Output of a DFT surrogate (not calculations)

Task: estimate the ML-DD-RSH-CAM result for a substitutional silicon impurity at the gallium site in ordered inverse spinel magnesium gallium oxide (P4$_{1}$22, #91) (remark: further charges may be stable).
Answer: (1+/0) thermodynamic transition level above the valence band edge 6.40 eV

Q: What does ML-r2SCAN with HSE06 band edges give for a substitutional neodymium impurity at the gold site in ScAuSn (F-43m, #216) (remark: further charges may be stable; 4f levels left out)?
A: The (1+/0) thermodynamic transition level above the valence band edge is 0.09 eV.

Q: What does ML-HSE06 give for bismuth on the tellurium site in BiScTe$_{3}$ (P2$_{1}$/m, #11) (remark: further charges may be stable)?
A: The (1+/0) thermodynamic transition level above the valence band edge is 0.10 eV.

Q: What does ML-r2SCAN with HSE06 band edges give for sulfur on the nitrogen site in Hf$_{6}$S$_{2}$N$_{6}$O (P-1, #2) (remark: further charges may be stable)?
A: The (1+/0) thermodynamic transition level above the valence band edge is 2.48 eV.

Q: What does ML-r2SCAN with HSE06 band edges give for interstitial hydrogen in MgWO$_{4}$·H$_{2}$O (P-1, #2) (remark: further charges may be stable)?
A: The (1+/0) thermodynamic transition level above the valence band edge is 4.51 eV.

Q: What does ML-HSE06 give for interstitial oxygen in yttrium vanadate (YVO$_{4}$) (I4$_{1}$/amd, #141) (remark: further charges may be stable)?
A: The (1+/0) thermodynamic transition level above the valence band edge is 1.03 eV.

Task: estimate the ML-HSE06 result for terbium on the zinc site in KTbZnSe$_{3}$ (Cmcm, #63) (remark: further charges may be stable; 4f levels left out).
Answer: (1+/0) thermodynamic transition level above the valence band edge 2.55 eV

Q: What does ML-r2SCAN+rVV10 with HSE06 band edges give for O on P's site in Ba3Sr3Y4P8 (Cmcm) (remark: further charges may be stable)?
A: The (1+/0) thermodynamic transition level above the valence band edge is 0.90 eV.